Machine-learning estimates, not calculations

We ran surrogate r2SCAN+rVV10 on the TbHg(110) (Pm-3m)/LiAlSi(110) (F-43m) interface (remark: this method failed a lab check: work of separation) and found that its work per unit area to separate the interface into two free surfaces is 1.69 J/m².